In place of calculations or measurements, all entries below give a machine-learned model's estimate of what the named method would yield. Some random noise has been added.

The total neutral-cluster binding energy obtained with surrogate DFT-HSE06 for a vacancy whose nearest neighbours include three Bi and one Sb in Si is 6.12 eV.
Next is a film of TiN(001) on NaCl(001) with hydrogen at an areal density of 3.9 nm^-2 at the interface (remark: this method failed a lab check: a work of adhesion's change between two substrates), where surrogate r2SCAN+rVV10 puts the relaxed work of separation (cost per unit area of detaching the film, with the impurity on the more favourable face) at about 0.3 J/m^2.
Going by surrogate r2SCAN+rVV10, the relaxed work of separation (impurity left on the energetically preferred surface) for CuAu(101) deposited over 2.6 atoms of fluorine per square nanometre on Zr-terminated ZrB2(0001) (remark: this method has passed no lab check, and failed one on pairs that react) should be 2.7 J/m^2.
For reference, the surrogate DFT-HSE06 binding energy of the complex (energy cost of separating the pair) for neutral pair from neutral constituents for the Br_C-P_C complex in carbon (Fd-3m, no. 227) is 1.05 eV.
